* F-43m TiNiSn(110) on F-43m NbFeSb(110): ML-r2SCAN+rVV10 (remark: this method failed a lab check) W$_{sep}$ 4.17 J/m2
* Ge$_{3}$N$_{4}$(211) (Fd$\bar{3}$m), from the bulk band edges: ML-r²SCAN IP 6.61 eV
* crystalline WZrC2 on amorphous HfSiO4: ML-r²SCAN (remark: a learned potential made the glass) work of separation with slabs frozen at the interface geometry 1.26 J/m2
* double-layer InOCl: ML-r2SCAN+rVV10 (remark: this method failed a lab check) work of separation W$_{sep}$ 0.211 J/m2